Surrogate-model predictions

monoclinic HfO2 (P21/c), Mo on Hf's site next to W on Hf's site by ML-estimated HSE06 → binding energy for (Mo_Hf-W_Hf)′ formed from Mo_Hf′ + W_Hf^× (energy cost of separating the pair) 0.11 eV
β-silicon nitride, sodium–phosphorus complex (Na_i–P_Si) by ML-predicted HSE06 → binding energy for (P_Si-Na_i)′′ formed from P_Si′ + Na_i′ (energy cost of separating the pair) 2.52 eV